Surrogate-model predictions

According to estimated HSE06, a Zr atom occupying a B lattice site adjacent to an interstitial Mn atom in h-BN (remark: shallow levels aren't counted) has a transition level above valence band (0/-1) of 5 eV. At the estimated HSE06 level, Al on Si's site next to Li on Si's site in β-Si3N4 (space group P63/m) shows a binding energy (positive if they attract) (Al_Si(0) + Li_Si(+1) → Al_Si–Li_Si(+1)) of 0.68 eV.